Approximate values: calculated results with some random noise added.

For a pair made of a N substitutional on O and H in an interstitial position in hexagonal lanthanum(III) oxide (P-3m1), the (0/2-) thermodynamic transition level above the valence band edge expected from approximate hybrid DFT (HSE06) is 3.75 eV.
With the approximate PBE0 functional, the (2-/3-) thermodynamic transition level above the valence band edge for a pair made of a W substitutional on Hf and H in an interstitial position in hafnium zirconate (Pc, ordered arrangement of the alloy atoms) (remark: some electrons of W_Hf–H_i(-3) may be the host's own) works out to about 4.90 eV.
The approximate PBE0 data give the (+/0) thermodynamic transition level above the valence band edge for a pair made of a Mg substitutional on B and a Mg substitutional on B in hexagonal boron nitride (remark: the host may rearrange around Mg_B–Mg_B(+1); Mg_B–Mg_B can rearrange into a lower defect) as about 2.05 eV.
The approximate DFT (r2SCAN) result for the (+/0) thermodynamic transition level above the valence band edge of Al on Zr's site next to Hf on Zr's site in monoclinic ZrO2 (P21/c) (remark: the host may rearrange around Al_Zr–Hf_Zr(+1)) is about 0.00 eV.
Note on a pair made of a Ge vacancy defect and H in an interstitial position in zinc-blende GeSi (ordered arrangement of the alloy atoms) (remark: v_Ge–H_i(-1) can rearrange into a lower defect; v_Ge–H_i(-2) can rearrange into a lower defect): (-/2-) thermodynamic transition level above the valence band edge with approximate hybrid DFT (HSE06) is about 1.04 eV.
The approximate hybrid DFT (HSE06) (2+/+) thermodynamic transition level above the valence band edge for F on O's site next to a vacancy of O in MgO (Fm-3m) is 2.8 eV.
Using approximate hybrid DFT (HSE06), we find that the (0/2-) thermodynamic transition level above the valence band edge for a pair made of a Ba substitutional on Hf and a Si substitutional on Hf in monoclinic hafnium dioxide (P2_1/c) (remark: the host may rearrange around Ba_Hf–Si_Hf(0)) is 2.52 eV.
Approximate hybrid DFT (HSE06) puts the (0/-) thermodynamic transition level above the valence band edge for La on Hf's site next to Si on Hf's site in monoclinic HfO2 (P21/c) at 1.21 eV.
Our approximate DFT (r2SCAN) estimate of the (+/0) thermodynamic transition level above the valence band edge for O vacancy in hexagonal La2O3 (P-3m1) is about 3.01 eV.
